Estimated by a model fitted to DFT

ML-r²SCAN+rVV10 gives monoclinic Ba₂ZnO₃ (001) with a cubic platinum diphosphide (100) overlayer a work of separation of 1.35 J/m².